Neural-network predictions

Compound; Space group; Case; Functional; Remark; Result
HfSSe; No. 186; V(S), in the growth that favours it most; ML-r2SCAN+rVV10 with HSE06 band edges; further charges may be stable; formation energy with Fermi level at valence band top (charge 0) 2.03 eV
Al9Sb5Te6; No. 25; at 300 K; ML-r2SCAN+rVV10; -; median lifetime (heat carriers) 30.3 ps
AsCoMn; No. 129; -; ML-r²SCAN; -; vibrational free energy (298 K) -11 meV/atom
Ge5Na8S14Sr3; No. 15; -; ML-r²SCAN; -; volume 23.8 Å³/atom
PdTa2Zn3; No. 194; -; ML-r²SCAN; -; colour CIELAB (L*) 78.1
Bi3InSn2Se8; C2/m; O on Bi's site, in the growth that favours it most; ML-r2SCAN+rVV10 with HSE06 band edges; further charges may be stable; formation energy with Fermi level at valence band top (charge -1) 2.11 eV
Br4HLa5; No. 12; -; ML-r²SCAN; -; magnetic moment 0.001 μB/atom
Ir8PTe2; No. 12; -; ML-r²SCAN; -; reflectance (450 nm) 57.2 %
Cl2CuHZn; No. 11; -; ML-r2SCAN+rVV10 shifted to the HSE06 gap; -; onset of direct absorption at 1 per μm 3.46 eV
orthorhombic YF3(010) deposited on ferroelectric orthorhombic ZrO2(110); -; -; ML-r2SCAN+rVV10; -; interface dipole 0.68 eV
Br4Cl8Cs3O3Pa3; No. 69; -; ML-r2SCAN+rVV10 shifted to the HSE06 gap; -; Abbe number 24.8
BrF3NbRb2; No. 41; -; ML-r2SCAN+U+rVV10 shifted to the HSE06 gap; -; onset of direct absorption at 1 per μm 2.50 eV